Estimated by a model fitted to DFT

Formula, Theory, Remark, Interfacial work of separation [J/m²]
Pm-3m HoTl(110)/P21/c Pd7Se2(10-1) interface, ML-r2SCAN+rVV10, -, 3.13
Cmc21 Cs2Se3(110)/Pnma BiF3(101) interface, ML-r2SCAN+rVV10, -, 0.61
I4/mmm Th2N2Te(103)/Immm RbO(011) interface, ML-r2SCAN+rVV10, -, 0.54
Fm-3m HoTe(100)/R-3m RbTbSe2(0001) interface, ML-r2SCAN+rVV10, this method failed a lab check: work of separation, 0.23
Im-3m Li(110)/R-3m KNdTe2(10-14) interface, ML-r2SCAN+rVV10, this method failed a lab check: work of separation, 0.7
Fd-3m C(100)/Pnma GeS(100) interface, ML-r2SCAN+rVV10, -, 2.71
P-6m2 WC(10-10)/I4/mcm Nb5Si3(100) interface, ML-r2SCAN+rVV10, -, 4.36
F-43m NbRuSb(110)/Immm CsS(101) interface, ML-r2SCAN+rVV10, -, 1.59